formula; space group; case; theory; remark; ionization potential [eV]
(210)-oriented TiSnBa2O6 surface; Fm-3m, cubic; -; ML-r2SCAN; -; 5.24
(011)-oriented ordered Cd0.25Zn0.75Te surface; P21/m, monoclinic; -; ML-r²SCAN+rVV10; -; 5.45
Sn2GeO6; P21212; (001) surface; ML-r2SCAN; -; 7.56
(01-11)-oriented Mg2SrN2 surface; P-3m1, trigonal; -; ML-r2SCAN; -; 2.94
(10-12)-oriented PbBF4Br surface; P-31c, trigonal; -; ML-r²SCAN+rVV10; -; 7.38
Na4GaNi2SbSe8; R-3m; (01-15) surface; ML-r²SCAN+rVV10; -; 4.80
(010)-oriented Ag2Tl2GeS4 surface; Fmm2, orthorhombic; -; ML-r²SCAN+rVV10; -; 5.05
SiAs2O7; P21; (021) surface; ML-r2SCAN; -; 8.85
(010)-oriented AlIn2AsTe3 surface; Cm, monoclinic; -; ML-r²SCAN+rVV10; -; 5.20
(011)-oriented H24C19S2Cl2O7 surface; P21/c, monoclinic; -; ML-r2SCAN; -; 5.61
(0001)-oriented CrSCl surface; P-3m1, trigonal; -; ML-r²SCAN+rVV10; -; 6.39
(010)-oriented TiBi2O5 surface; Pnma, orthorhombic; -; ML-r²SCAN+U; -; 5.61
(103)-oriented GaCd2KO4 surface; I-42m, tetragonal; -; ML-r2SCAN; -; 4.92
(1-11)-oriented Fe8ZnLa8Ca7O32 surface; P1, triclinic; -; ML-r2SCAN; -; 4.86
(001)-oriented OsZrCd2O6 surface; C2/m, monoclinic; -; ML-r2SCAN; -; 4.35
(010)-oriented GaCdPS surface; Pca21, orthorhombic; -; ML-r2SCAN; -; 5.58
(110)-oriented V2CrCsO7 surface; P21/c, monoclinic; -; ML-r²SCAN+U; -; 5.58
ZnGa2SnN4; Cmc21; (100) surface; ML-r²SCAN+rVV10; -; 5.67
F3Se2; C2/m; (001) surface; ML-rev-vdW-DF2; -; 6.66
(10-1)-oriented NbBi3O7 surface; P-1, triclinic; -; ML-r²SCAN+rVV10; -; 4.88
(01-12)-oriented InAuO2 surface; R-3m, rhombohedral; -; ML-r2SCAN; -; 5.16
(010)-oriented SnBaCu2Se2S2 surface; Pmn21, orthorhombic; -; ML-r2SCAN; -; 4.85
BaPdS2; Cmcm; (001) surface; ML-r²SCAN+U+rVV10; -; 4.41
(211)-oriented AlMgBiS4 surface; P4/nnc, tetragonal; -; ML-r²SCAN+rVV10; -; 6.09
(110)-oriented ZrNi2O4 surface; P4122, tetragonal; -; ML-r2SCAN; -; 4.86
(001)-oriented Ca5TlGe9O24 surface; P1, triclinic; -; ML-r2SCAN; -; 5.92
(101)-oriented ordered Sc0.5Ga0.5N surface; I-42d, tetragonal; -; ML-r2SCAN; -; 4.30
(101)-oriented IrBi6O12 surface; P-1, triclinic; -; ML-r2SCAN; -; 4.76
(0001)-oriented BiCs3Se3 surface; R3m, rhombohedral; -; ML-r²SCAN+rVV10; -; 3.44
(331)-oriented TaK2Cl6 surface; Fm-3m, cubic; -; ML-r²SCAN+rVV10; -; 4.37
(001)-oriented Y2K2As2O surface; C2/m, monoclinic; -; ML-r²SCAN+rVV10; -; 2.45
(02-3)-oriented CoCr7Nd8O24 surface; P-1, triclinic; -; ML-r²SCAN+U; 4f levels left out; 5.21